Values estimated by a neural network (not simulated directly)

crystalline AlIr in contact with a-ZrO2
functional: ML-DFT (r2SCAN)
remark: a learned potential made the glass
work of separation W_sep without relaxation: 2.9 J/m²

crystalline NbTaN2 on amorphous Al2O3
functional: ML-DFT (r2SCAN)
remark: a learned potential made the glass
work of separation W_sep without relaxation: 1.0 J/m²

Pd3Sr in contact with a-HfO2
functional: ML-DFT (r2SCAN)
remark: a learned potential made the glass
work of separation W_sep without relaxation: 2.1 J/m²

crystalline Ru3Ti on amorphous Al2O3
functional: ML-DFT (r2SCAN)
remark: a learned potential made the glass
work of separation W_sep without relaxation: 2.6 J/m²

largely disordered AuHf in contact with a-HfSiO4
functional: ML-DFT (r2SCAN)
remark: a learned potential made the glass
work of separation W_sep without relaxation: 2.7 J/m²

ReSi on amorphous ZrO2 with 2 O/nm² between them
functional: ML-DFT (r2SCAN)
remark: a learned potential made the glass
work of separation W_sep without relaxation: 2.7 J/m²

crystalline Ta3TiN4 in contact with a-SiO2
functional: ML-DFT (r2SCAN)
remark: a learned potential made the glass
work of separation W_sep without relaxation: 0.4 J/m²

crystalline Ti3Mo in contact with a-HfO2
functional: ML-DFT (r2SCAN)
remark: a learned potential made the glass
work of separation W_sep without relaxation: 4.0 J/m²

PtSi3 in contact with a-ZrO2
functional: ML-DFT (r2SCAN)
remark: a learned potential made the glass
work of separation W_sep without relaxation: 2.3 J/m²

crystalline Hf3TiN4 on amorphous HfO2 with 7 O/nm² between them
functional: ML-DFT (r2SCAN)
remark: a learned potential made the glass
work of separation W_sep without relaxation: 5.2 J/m²

Au3La on amorphous HfO2
functional: ML-DFT (r2SCAN)
remark: a learned potential made the glass
work of separation W_sep without relaxation: 2.1 J/m²

largely disordered Al3Cu in contact with a-ZrO2
functional: ML-DFT (r2SCAN)
remark: a learned potential made the glass
work of separation W_sep without relaxation: 2.2 J/m²

Lu3Nb in contact with a-HfO2
functional: ML-DFT (r2SCAN)
remark: a learned potential made the glass
work of separation W_sep without relaxation: 4.0 J/m²

Ta3Os in contact with a-Al2O3, with 4.5 interfacial O atoms per nm²
functional: ML-DFT (r2SCAN)
remark: a learned potential made the glass
work of separation W_sep without relaxation: 2.6 J/m²

Re3La in contact with a-SiO2
functional: ML-DFT (r2SCAN)
remark: a learned potential made the glass
work of separation W_sep without relaxation: 2.0 J/m²

Ba3Re on amorphous ZrO2
functional: ML-DFT (r2SCAN)
remark: a learned potential made the glass
work of separation W_sep without relaxation: 2.8 J/m²

crystalline TiAlN2 in contact with a-Al2O3, with 4.5 interfacial O atoms per nm²
functional: ML-DFT (r2SCAN)
remark: a learned potential made the glass
work of separation W_sep without relaxation: 4.7 J/m²

AlTl in contact with a-ZrO2, with 4.5 interfacial O atoms per nm²
functional: ML-DFT (r2SCAN)
remark: a learned potential made the glass
work of separation W_sep without relaxation: 2.9 J/m²

Ta3Nb in contact with a-HfO2, with 2 interfacial O atoms per nm²
functional: ML-DFT (r2SCAN)
remark: a learned potential made the glass
work of separation W_sep without relaxation: 3.4 J/m²

Zr3Y in contact with a-HfSiO4
functional: ML-DFT (r2SCAN)
remark: a learned potential made the glass
work of separation W_sep without relaxation: 2.8 J/m²

Ru3Os on amorphous SiO2
functional: ML-DFT (r2SCAN)
remark: a learned potential made the glass
work of separation W_sep without relaxation: 0.9 J/m²

IrSi in contact with a-ZrO2
functional: ML-DFT (r2SCAN)
remark: a learned potential made the glass
work of separation W_sep without relaxation: 2.1 J/m²

largely disordered Ta3Cu on amorphous ZrO2 with 7 O/nm² between them
functional: ML-DFT (r2SCAN)
remark: a learned potential made the glass
work of separation W_sep without relaxation: 3.1 J/m²

OsRe on amorphous Al2O3 with 2 O/nm² between them
functional: ML-DFT (r2SCAN)
remark: a learned potential made the glass
work of separation W_sep without relaxation: 1.7 J/m²